K₂LiTaTeSe₃ in P4̄2m, No. 111 by ML-r2SCAN+rVV10 shifted to the HSE06 gap => birefringence at a wavelength of 589 nm 0.05
Ba₃SrTi₄O₁₂ in I4mm, No. 107 by ML-r2SCAN shifted to the HSE06 gap => birefringence at a wavelength of 589 nm 0.04
slawsonite (strontium aluminosilicate) by ML-r2SCAN shifted to the HSE06 gap => birefringence at a wavelength of 589 nm 0.007
In₂Ag₄BiSbSe₈ in C2/m, No. 12 by ML-r2SCAN shifted to the HSE06 gap + SOC => birefringence at a wavelength of 589 nm 0.4
CrSnAsO₆ in P4₂nm, No. 102 by ML-r2SCAN+U shifted to the HSE06 gap => birefringence at a wavelength of 589 nm 0.11
RaAgTaSe₄ in P2₁/m, No. 11 by ML-r2SCAN+rVV10 shifted to the HSE06 gap => birefringence at a wavelength of 589 nm 0.18
RaCaH₃Br in P3m1, No. 156 by ML-r2SCAN shifted to the HSE06 gap => birefringence at a wavelength of 589 nm 0.05
CoFeO₃ in Cc, No. 9 by ML-r2SCAN+U shifted to the HSE06 gap => birefringence at a wavelength of 589 nm 0.3
NaBa₂TlF₆ in R3, No. 146 by ML-r2SCAN shifted to the HSE06 gap => birefringence at a wavelength of 589 nm 0.012
Ce₃PuO₈ in R3̄m, No. 166 by ML-r2SCAN shifted to the HSE06 gap => birefringence at a wavelength of 589 nm 0.09
MnTeO4 in Pmn21 by ML-r2SCAN+U shifted to the HSE06 gap => birefringence at a wavelength of 589 nm 0.16
LiIn(CO3)2 in R-3 by ML-r2SCAN shifted to the HSE06 gap => birefringence at a wavelength of 589 nm 0.22
GaPSe2S2 in P1 by ML-r2SCAN+rVV10 shifted to the HSE06 gap => birefringence at a wavelength of 589 nm 0.10
La₄Mg₃BAu₄Se₁₂ in P2₁, No. 4 by ML-r2SCAN+rVV10 shifted to the HSE06 gap => birefringence at a wavelength of 589 nm 0.3
HoGaMg₂S₅ in Cmc2₁, No. 36 by ML-r2SCAN+rVV10 shifted to the HSE06 gap => birefringence at a wavelength of 589 nm 0.05
LuAcS₃ in Pnma, No. 62 by ML-r2SCAN shifted to the HSE06 gap + SOC => birefringence at a wavelength of 589 nm 0.04
C₈H₂₀Cl₄N₂Ag in P2₁/c, No. 14 by ML-r2SCAN+rVV10 shifted to the HSE06 gap => birefringence at a wavelength of 589 nm 0.03
YSc(GaO3)2 in P21 by ML-r2SCAN shifted to the HSE06 gap => birefringence at a wavelength of 589 nm 0.04
AuAgBr₄ in I4̄, No. 82 by ML-r2SCAN+rVV10 shifted to the HSE06 gap => birefringence at a wavelength of 589 nm 0.9
Ba₃Si₅Pb₃SeS₁₅ in P1̄, No. 2 by ML-r2SCAN+rVV10 shifted to the HSE06 gap => birefringence at a wavelength of 589 nm 0.10
KAgGdTaO₅ in P4/nmm, No. 129 by ML-r2SCAN shifted to the HSE06 gap => birefringence at a wavelength of 589 nm 0.022
KZnAu₃(CN)₆ in P312, No. 149 by ML-r2SCAN shifted to the HSE06 gap + SOC => birefringence at a wavelength of 589 nm 0.11
CsInMo₂O₈ in P2/c, No. 13 by ML-r2SCAN shifted to the HSE06 gap => birefringence at a wavelength of 589 nm 0.06
LuZrO3F in R-3m by ML-r2SCAN shifted to the HSE06 gap => birefringence at a wavelength of 589 nm 0.05
Pd₂GeO₆ in C2/m, No. 12 by ML-r2SCAN+rVV10 shifted to the HSE06 gap => birefringence at a wavelength of 589 nm 0.6
RbNaCu2I4 in I222 by ML-r2SCAN+rVV10 shifted to the HSE06 gap => birefringence at a wavelength of 589 nm 0.07
Rb₃Re₂OBr₁₀ in I4/mmm, No. 139 by ML-r2SCAN+rVV10 shifted to the HSE06 gap => birefringence at a wavelength of 589 nm 0.8
K₄GeSe₄ in P4₂/nmc, No. 137 by ML-r2SCAN+rVV10 shifted to the HSE06 gap => birefringence at a wavelength of 589 nm 0.013
CaBi₆MoPbO₁₅ in C2, No. 5 by ML-r2SCAN shifted to the HSE06 gap => birefringence at a wavelength of 589 nm 0.06
SrSnP₄O₁₂ in C2/c, No. 15 by ML-r2SCAN shifted to the HSE06 gap => birefringence at a wavelength of 589 nm 0.04
TlSbO(OH)₄ in P1̄, No. 2 by ML-r2SCAN shifted to the HSE06 gap => birefringence at a wavelength of 589 nm 0.04
Mg₂Ga₂PN₅ in Cc, No. 9 by ML-r2SCAN shifted to the HSE06 gap => birefringence at a wavelength of 589 nm 0.04